- BaYAuTe2Se [Cmcm]: ML-r2SCAN+rVV10 and r2SCAN band center of the strongest IR absorption 122 cm^-1
- Hf3NiGa3Ge2 [P-62m]: ML-r2SCAN characteristic Debye temperature Θ 286 K
- C6H8Cl2N4S2 [P21/c]: ML-r2SCAN+rVV10 stiffness matrix element C44 10.1 GPa
- Zn0.39Ge0.34W0.17In0.1O1.73 glass: ML-r2SCAN with HSE06's shift (remark: a learned potential made the glass; this method failed a lab check) n(633 nm) 1.900